Rough figures, taken from calculations and perturbed at random

Crystal  Symmetry  Case  Functional  Remark  Result
BN  F-43m  vacancy-mediated In diffusion, zinc-blende, on B's site, paired with a vacancy of B, charge -3  approximate r2SCAN  -  migration barrier (in all three dimensions) 3.51 eV
La2O3  -  Cl interstitial with charge -1, hexagonal  approximate HSE06  In r2SCAN a form with the displaced host atom further from the guest, or the host further rearranged, lies up to 0.4 eV below the lowest compact form  energy barrier for diffusion (excluding formation) (within the (0 0 1) plane) 0.9 eV
WSe2  P63/mmc  Mo on interstitial sites with charge +2, bulk 2H, unpaired electrons: 4  approximate HSE06  r2SCAN's barrier changed by -0.13 eV from the smaller supercell to the larger, so it may not be converged in the cell's size  energy barrier for diffusion (excluding formation) (within the (0 0 1) plane) 0.64 eV
quartz-type GeO2  -  mobile interstitial W [+2]  approximate r2SCAN  r2SCAN's barrier changed by +0.51 eV from the smaller supercell to the larger, so it may not be converged in the cell's size; In r2SCAN a form with the displaced host atom further from the guest, or the host further rearranged, lies up to 0.1 eV below the lowest compact form  migration barrier (along [0 0 1]) 1.5 eV